Q: What does an ML model of the study of a defect (r2SCAN, against HSE06's band edges) give for a Ni interstitial defect (Ni_i) in GeBi2Mo3O14 [#69] (remark: further charges may be stable)?
A: The E_f(defect) at EF = (EV + EC)/2 for the most favorable chemical potentials is -0.07 eV.

Task: estimate the ML-r2SCAN with HSE06 band edges result for a Ni-on-O substitution (Ni_O) in Sr2Zr3O8 [#12] (growth conditions giving the lowest defect formation energy) (remark: further charges may be stable).
Answer: formation energy with the Fermi level at midgap 2.28 eV

Q: What does ML-r2SCAN with HSE06 band edges give for a Fe-on-Nb substitution (Fe_Nb) in potassium triniobate (KNb3O8) [#63] (growth conditions giving the lowest defect formation energy) (remark: further charges may be stable)?
A: The formation energy with the Fermi level at midgap is 1.71 eV.

Task: estimate the ML-r2SCAN with HSE06 band edges result for a H interstitial defect (H_i) in alpha-magnesium sulfate (growth conditions giving the lowest defect formation energy) (remark: further charges may be stable).
Answer: formation energy with the Fermi level at midgap 2.08 eV

Q: What does ML-r2SCAN+rVV10 with HSE06 band edges give for antisite Na on the Tm sublattice (Na_Tm) in Na3Tm2InSe6 [#12] (growth conditions giving the lowest defect formation energy) (remark: further charges may be stable)?
A: The formation energy with the Fermi level at midgap is 0.12 eV.

Q: What does ML-r2SCAN with HSE06 band edges give for a K-on-Ra substitution (K_Ra) in RaGeO3 [#19] (growth conditions giving the lowest defect formation energy) (remark: further charges may be stable)?
A: The formation energy with the Fermi level at midgap is 0.52 eV.

Task: estimate the ML-r2SCAN+rVV10 with HSE06 band edges result for antisite Ba on the Pb sublattice (Ba_Pb) in Ba7PbO8 [#160] (growth conditions giving the lowest defect formation energy) (remark: further charges may be stable).
Answer: formation energy with the Fermi level at midgap 0.10 eV

Task: estimate the ML-r2SCAN with HSE06 band edges result for a Li-on-Cd substitution (Li_Cd) in AgCd3InS5 [#1] (growth conditions giving the lowest defect formation energy) (remark: further charges may be stable).
Answer: formation energy with the Fermi level at midgap 0.36 eV

Q: What does an ML model of the study of a defect (r2SCAN+rVV10, against HSE06's band edges) give for a H interstitial defect (H_i) in As2Se2S [#12] (remark: further charges may be stable)?
A: The E_f(defect) at EF = (EV + EC)/2 for the most favorable chemical potentials is 1.10 eV.

Q: What does ML-r2SCAN with HSE06 band edges give for a Cr-on-Pb substitution (Cr_Pb) in octalithium plumbate (Li8PbO6) [#148] (growth conditions giving the lowest defect formation energy) (remark: further charges may be stable)?
A: The formation energy with the Fermi level at midgap is 0.86 eV.

Task: estimate the ML-r2SCAN+rVV10 with HSE06 band edges result for Se on In's site in Zr2CrIn2Si3Se12 [P2/c] (in the growth that favours it most) (remark: further charges may be stable).
Answer: formation energy with the Fermi level at midgap 1.35 eV

Task: estimate the ML-r2SCAN with HSE06 band edges result for a Mn-on-Mg substitution (Mn_Mg) in MgMoO4·H2O [#2] (growth conditions giving the lowest defect formation energy) (remark: further charges may be stable).
Answer: formation energy with the Fermi level at midgap -0.07 eV

Task: estimate the ML-r2SCAN with HSE06 band edges result for O on P's site in Pd3Sb2Si3P6 [I-43m] (in the growth that favours it most) (remark: further charges may be stable).
Answer: formation energy with the Fermi level at midgap 2.57 eV

Q: What does ML-r2SCAN with HSE06 band edges give for Pb on Bi's site in Ca2BiVO6 [Cmc21] (in the growth that favours it most) (remark: further charges may be stable)?
A: The formation energy with the Fermi level at midgap is -0.05 eV.

Task: estimate the ML model of the study of a defect (r2SCAN, against HSE06's band edges) result for interstitial Sc in RhIr3Sb4Se4 [R3] (remark: further charges may be stable).
Answer: E_f(defect) at EF = (EV + EC)/2 for the most favorable chemical potentials 3.29 eV

Task: estimate the ML model of the study of a defect (r2SCAN, against HSE06's band edges) result for a H interstitial defect (H_i) in SrCa2O3 [#139] (remark: further charges may be stable).
Answer: E_f(defect) at EF = (EV + EC)/2 for the most favorable chemical potentials 1.29 eV

Q: What does ML-r2SCAN+rVV10 with HSE06 band edges give for a F-on-Se substitution (F_Se) in tungsten sulfoselenide (WSeS) [#187] (growth conditions giving the lowest defect formation energy) (remark: further charges may be stable)?
A: The formation energy with the Fermi level at midgap is 1.30 eV.

Task: estimate the ML-r2SCAN+rVV10 with HSE06 band edges result for a Na vacancy (V_Na) in Na7MgGa7Sb2Te18 [#122] (growth conditions giving the lowest defect formation energy) (remark: further charges may be stable).
Answer: formation energy with the Fermi level at midgap 0.05 eV

Task: estimate the ML-r2SCAN+rVV10 with HSE06 band edges result for a Fe-on-Ca substitution (Fe_Ca) in BaCa2P2 [#164] (growth conditions giving the lowest defect formation energy) (remark: further charges may be stable).
Answer: formation energy with the Fermi level at midgap 1.81 eV

Task: estimate the ML-r2SCAN with HSE06 band edges result for O vacancy in NaTaO2 [R3m] (in the growth that favours it most) (remark: further charges may be stable).
Answer: formation energy with the Fermi level at midgap 1.46 eV

Q: What does ML-r2SCAN with HSE06 band edges give for Mg on Cu's site in Cu2BeSnSe4 [I-4] (in the growth that favours it most) (remark: further charges may be stable)?
A: The formation energy with the Fermi level at midgap is 0.55 eV.

Task: estimate the ML-r2SCAN with HSE06 band edges result for Nb on Ta's site in InTaO4 [P2/c] (in the growth that favours it most) (remark: further charges may be stable).
Answer: formation energy with the Fermi level at midgap 0.32 eV

Task: estimate the ML model of the study of a defect (r2SCAN, against HSE06's band edges) result for a Pd-on-Mg substitution (Pd_Mg) in Mg3CdO4 [#47] (remark: further charges may be stable).
Answer: E_f(defect) at EF = (EV + EC)/2 for the most favorable chemical potentials 0.94 eV

Q: What does ML-r2SCAN with HSE06 band edges give for a Li vacancy (V_Li) in lithium perrhenate (LiReO4) [#142] (growth conditions giving the lowest defect formation energy) (remark: further charges may be stable)?
A: The formation energy with the Fermi level at midgap is 1.13 eV.